Machine-learning estimates, not calculations

estimated r2SCAN+rVV10 gives MnIr(110) covered by LaMg(110) a work of separation of 3.16 J/m².
estimated r2SCAN+rVV10 predicts that In(110) covered by TaSi2(10-10) has a work of separation of 2.03 J/m².
estimated r2SCAN+rVV10 gives GaP(111)A covered by Ti4O5(101) (remark: this method failed a lab check: work of separation) a work of separation of 2.67 J/m².
estimated r2SCAN+rVV10 gives P6/mmm LaZn5(10-10) on Cmcm YGe3(001) a work of separation of 2.33 J/m².
estimated r2SCAN+rVV10 predicts that P2O5(100) covered by Nb2Se(001) (remark: this method failed a lab check: work of separation) has a work of separation of 0.58 J/m².
estimated r2SCAN+rVV10 predicts that Im-3m Cs(111) on Fm-3m TiN(100) has a work of separation of 0.34 J/m².
estimated r2SCAN+rVV10 gives Nd(0001) covered by MgCu2(111) a work of separation of 2.4 J/m².
estimated r2SCAN+rVV10 predicts that Tl(10-10) covered by PtGe2(110) has a work of separation of 1.02 J/m².